Estimates for ideal, clean interfaces

When a cubic CoGa(110)/cubic TlBr(110) stack is calculated with surrogate r2SCAN+rVV10 (remark: this method failed a lab check: work of separation), the ideal work of separation (W_sep) is 0.7 J/m2.
When a tetragonal TaP(001)/cubic ZnSe(110) stack is calculated with surrogate r2SCAN+rVV10 (remark: this method failed a lab check: work of separation), the ideal work of separation (W_sep) is 2.3 J/m2.
We ran surrogate r2SCAN+rVV10 on an orthorhombic Ni3B(001)/orthorhombic ZnGeN2(100) stack (remark: this method failed a lab check: work of separation) and found that its ideal work of separation (W_sep) is 3.2 J/m2.
When I4/mmm In(110) on P63/mmc MoS2(0001) is calculated with surrogate r2SCAN+rVV10 (remark: this method failed a lab check: work of separation), the ideal work of separation (W_sep) is 0.4 J/m2.
When a tetragonal Ba2SnO4(001)/cubic ZnAl2O4(100) stack is calculated with surrogate r2SCAN+rVV10, the ideal work of separation (W_sep) is 1.5 J/m2.
We ran surrogate r2SCAN+rVV10 on the TiAl(101)/YSi(010) (CrB structure) interface (remark: this method has passed no lab check, and failed one on pairs that react) and found that its separation work is 2 J/m2.
When a SiO2(001) [I-42d]/trigonal GaAsO4(01-12) stack is calculated with surrogate r2SCAN+rVV10, the ideal work of separation (W_sep) is 2.2 J/m2.
When an orthorhombic Ti6Ge5(010)/CuAu-type NbIr(100) stack is calculated with surrogate r2SCAN+rVV10, the ideal work of separation (W_sep) is 4.2 J/m2.
We ran surrogate r2SCAN+rVV10 on a tetragonal Ni3P(100)/cubic TiN(100) stack and found that its ideal work of separation (W_sep) is 2.6 J/m2.
We ran surrogate r2SCAN+rVV10 on a tetragonal Mo2N(001)/orthorhombic LaYO3(001) stack (remark: this method failed a lab check: work of separation) and found that its ideal work of separation (W_sep) is 1.6 J/m2.
We ran surrogate r2SCAN+rVV10 on an orthorhombic perovskite BaPbO3(121)/cubic BaZrO3(110) stack and found that its ideal work of separation (W_sep) is 2.8 J/m2.
When a tetragonal CuAl2(211)/rhombohedral Sr2NI(10-14) stack is calculated with surrogate r2SCAN+rVV10 (remark: this method failed a lab check: work of separation), the ideal work of separation (W_sep) is 1.2 J/m2.
We ran surrogate r2SCAN+rVV10 on Pm-3m LuMg(100) on F-43m InP(100) (remark: this method failed a lab check: work of separation) and found that its ideal work of separation (W_sep) is 3.4 J/m2.
When Pm-3m SrZrO3(100) on R-3m CuGaO2(11-20) is calculated with surrogate r2SCAN+rVV10, the ideal work of separation (W_sep) is 1.5 J/m2.
When a FeB-type ZrGe(010)/hexagonal Nb2AlC(0001) stack is calculated with surrogate r2SCAN+rVV10, the ideal work of separation (W_sep) is 3.8 J/m2.
When a face-centered cubic Pt(100)/body-centered cubic V(100) stack is calculated with surrogate r2SCAN+rVV10, the ideal work of separation (W_sep) is 5.7 J/m2.